Surrogate-model predictions

Formula & Space group & Case & Theory & Remark & Result \\
\hline
CuAu-type InGaAs2 & - & substitutional C on the As site immediately neighbouring the Cl-on-As substitution, an ordered alloy & ML-HSE06 & - & binding energy (positive if they attract) (C_As(-1) + Cl_As(+2) → C_As–Cl_As(+1)) 0.6 eV \\
diamond cubic Si & - & vanadium interstitial defect paired with a substitutional N atom & ML-HSE06 & shallow levels aren't counted & trap level E$_t$ − E$_v$ (+/0) 0.54 eV \\
hexagonal La2O3 & P-3m1 & nearest-neighbor pair of a Zr_La substitution and a F atom occupying an O site & surrogate HSE06 & shallow levels aren't counted & charge transition level (+2/0) below the conduction band minimum 0.62 eV \\
Cu2O & - & Al atom at an interstitial site in the +3 charge state, cuprite & ML-r2SCAN & - & migration barrier 0.71 eV \\
monoclinic HfO2 & - & silver atom occupying a hafnium site next to a nitrogen interstitial & surrogate HSE06 & - & binding energy of the +3 complex 1.41 eV \\
Hf0.5Zr0.5O2 in hafnia's polar orthorhombic form, with Hf and Zr in alternate (001) planes & - & La on Hf's site next to Mn on Hf's site & surrogate HSE06 & shallow levels aren't counted & +2/+1 ionization level above the VBM 0.59 eV \\
α-Al2O3 & - & fluorine in place of one oxygen atom beside substitutional arsenic on the oxygen sublattice & surrogate HSE06 & - & binding energy with pair and constituents neutral 5.27 eV \\
wurtzite ZnO & - & Zn interstitial in the first coordination shell of Be at an interstitial site & ML-HSE06 & shallow levels aren't counted & ε(+4/+2) − E_V 1.99 eV \\
β-Ga2O3 & - & complex of an Al atom occupying a Ga site and W in place of one Ga atom & ML-HSE06 & - & binding energy (positive if they attract) (Fermi level at the conduction band's bottom) -0.04 eV \\
monoclinic ZrO2 & P21/c & single C atom replacing Zr and Sc on the Zr sublattice side by side & estimated HSE06 & shallow levels aren't counted & ε(-1/-3) − E_V 4.31 eV \\
rutile SnO2 & - & strontium on the tin site paired with an extra, interstitial manganese atom & ML-HSE06 & - & binding energy of the neutral pair 5.09 eV \\
HfSiO4 & I41/amd & N on O's site next to Zr on Si's site & ML-estimated HSE06 & shallow levels aren't counted & transition level above valence band (0/-1) 2.8 eV \\
α-quartz SiO2 & P3221 & complex of Hf in place of one Si atom and Sr at a Si site & estimated HSE06 & - & equilibrium binding energy at mid-gap 0.11 eV \\
hexagonal BN & - & In at a site normally held by B as a nearest neighbour of a single B vacancy & ML-predicted HSE06 & - & binding energy (positive if they attract) (Fermi level at mid-gap) 2.45 eV \\
2H-MoS2 & P63/mmc & Re on Mo's site next to interstitial N & ML-estimated HSE06 & - & defect-pair binding energy for Re_Mo(+1) + N_i(0) → Re_Mo–N_i(+1) 0.26 eV \\
GaN & - & +3 state of P(N) diffusing via V(N), wurtzite & estimated r2SCAN & - & rate-limiting migration barrier 3.13 eV \\
germanium & - & Ge monovacancy immediately neighbouring Co occupying one Ge site & ML-predicted HSE06 & - & pair binding energy (Co_Ge(0) + v_Ge(-1) → Co_Ge–v_Ge(-1)) 1.34 eV \\
alpha-quartz GeO2 & P3121 & Ca on Ge's site next to P on O's site & ML-estimated HSE06 & - & binding energy of the +1 complex 4.64 eV \\
β-Si3N4 & - & complex of Nb substituting for Si and a Be atom at an interstitial site & ML-HSE06 & - & pair binding energy at total charge +1 1.84 eV \\
4H-SiC & - & vacancy on the Si sublattice paired with a single Mn interstitial at nearest-neighbour distance & ML-estimated HSE06 & - & binding energy (positive if they attract) (v_Si(0) + Mn_i(+2) → v_Si–Mn_i(+2)) 3.66 eV \\
zinc-blende InP & F-43m & Mo in place of one In atom paired with N on the P site & ML-predicted HSE06 & - & binding energy, neutral complex from neutral partners 0.4 eV \\
rhombohedral LaAlO3 & - & Ga_Al-Y_Al complex & ML-estimated HSE06 & shallow levels aren't counted & position of the +1/0 level above the VBM 0.32 eV \\
Si2N2O & Cmc21 & nearest-neighbor pair of niobium substituting for silicon and fluorine on the oxygen site & surrogate HSE06 & - & binding energy associated with F_O(+1) + Nb_Si(0) → F_O–Nb_Si(+1) 0.73 eV \\
wurtzite AlN & #186 & vanadium interstitial defect paired with a nitrogen-site vacancy & estimated HSE06 & shallow levels aren't counted & (0/−) level relative to the valence band maximum 4.47 eV \\